tetragonal Ga₁₆Fe₃Zr₄ (P4/mmm, No. 123) by ML-r2SCAN meta-GGA -> DOS at the Fermi level 0.317 per eV per atom
orthorhombic GaRh₂Ca₂P (Pmmn, No. 59) by ML-r2SCAN meta-GGA -> DOS at the Fermi level 0.485 per eV per atom